Machine-learning estimates for materials that may not exist (not calculations):

When amorphous calcium-tantalum-silicon (36 at.% Ca, 23 at.% Ta and 41 at.% Si) is calculated with ML-r²SCAN (remark: a learned potential made the glass; the modulus is about 15% above a fully relaxed glass's), the modulus of elasticity in tension is 65 GPa. We ran ML-r²SCAN+rVV10 on a-Hf26Mg17.3O31.2N25.5 (remark: a learned potential made the glass) and found that its modulus of elasticity in tension is 148 GPa. When amorphous silicon-arsenic-tellurium-selenium (13 at.% Si, 15 at.% As, 20 at.% Te and 52 at.% Se) is calculated with ML-r²SCAN+rVV10 (remark: a learned potential made the glass), the modulus of elasticity in tension is 14 GPa. When amorphous Si33N38H13C16 at 2.176 g/cm³ is calculated with ML-r²SCAN+rVV10 (remark: a learned potential made the glass), the modulus of elasticity in tension is 139 GPa. We ran ML-r²SCAN+rVV10 on amorphous Al49Si32La19 oxide (remark: a learned potential made the glass) and found that its modulus of elasticity in tension is 94 GPa. When amorphous germanium-tellurium (52 at.% Ge and 48 at.% Te) is calculated with ML-r²SCAN+rVV10 (remark: a learned potential made the glass), the modulus of elasticity in tension is 31 GPa. We ran ML-r²SCAN+rVV10 on a-B31.1Al11.5O44.2N13.2 (remark: a learned potential made the glass) and found that its modulus of elasticity in tension is 76 GPa. We ran ML-r²SCAN+rVV10 on a-Al27.3Ge10.6O62.1 (remark: a learned potential made the glass) and found that its modulus of elasticity in tension is 137 GPa. When amorphous germanium-antimony-tellurium (43 at.% Ge, 20 at.% Sb and 37 at.% Te) is calculated with ML-r²SCAN+rVV10 (remark: a learned potential made the glass), the modulus of elasticity in tension is 33 GPa. When amorphous zinc-tellurium-selenium (17 at.% Zn, 6 at.% Te and 77 at.% Se) is calculated with ML-r²SCAN+rVV10 (remark: a learned potential made the glass), the modulus of elasticity in tension is 18 GPa. When calcium-titanium-magnesium metallic glass (74 at.% Ca, 15 at.% Ti and 11 at.% Mg) is calculated with ML-r²SCAN (remark: a learned potential made the glass; the modulus is about 15% above a fully relaxed glass's), the modulus of elasticity in tension is 20 GPa. We ran ML-r²SCAN+rVV10 on a-Zr26Ba18O28N28 (remark: a learned potential made the glass) and found that its modulus of elasticity in tension is 72 GPa. When a-Sn21.1In7.3Hf6.2O65.5 is calculated with ML-r²SCAN+rVV10 (remark: a learned potential made the glass), the modulus of elasticity in tension is 128 GPa. When a-In31.7Ge6.9O61.4 is calculated with ML-r²SCAN+rVV10 (remark: a learned potential made the glass), the modulus of elasticity in tension is 102 GPa. When a-Al16.4La12.2Sn9.5O61.9 is calculated with ML-r²SCAN+rVV10 (remark: a learned potential made the glass), the modulus of elasticity in tension is 107 GPa. When amorphous Ga8Si13Se79 is calculated with ML-r²SCAN+rVV10 (remark: a learned potential made the glass), the modulus of elasticity in tension is 14 GPa.